Estimated by a model fitted to DFT

{"formula": "monoclinic HfO2", "sg": "P21/c", "case": "first-neighbour pair formed by Se at a site normally held by O and interstitial Li", "xc": "ML-predicted HSE06", "remark": "shallow levels aren't counted", "ε(+3/+1) − E_V [eV]": 1.67}
{"formula": "beta-Si3N4", "sg": "P63/m", "case": "single Si atom replacing N adjacent to the La-on-Si substitution", "xc": "ML-predicted HSE06", "remark": "shallow levels aren't counted", "position of the +1/0 level above the VBM [eV]": 2.23}